Task: estimate the ML-DFT (r2SCAN) result for Y2Ga2Re2B9 in C2/m, monoclinic.
Answer: heat of formation with spin-orbit effects included -0.44 eV/atom

Q: What does ML-DFT (r2SCAN) give for Ag2MgSnSe4 in I-4, tetragonal?
A: The hole effective mass in the ab plane is 0.99 mₑ.

Q: What does ML-r²SCAN+U give for Sr3MnZrO7 in I4mm, tetragonal (at 300 K)?
A: The anharmonic phonon linewidth as a percentage of phonon frequency (weighted by heat capacity) is 3.33.

Task: estimate the ML-r²SCAN shifted to the HSE06 gap result for Lu4O2Se3F2 in P-3m1, trigonal.
Answer: n_c(589 nm) 2.38